compound, symmetry, method, remark, result
GaWN3, P2_1/m, ML-r2SCAN meta-GGA, without LO-TO splitting, top zone-centre optical mode 1027 cm-1
Ba2InAlO5, Imma, ML-HSE06 hybrid DFT, -, predicted bandgap energy 3.33 eV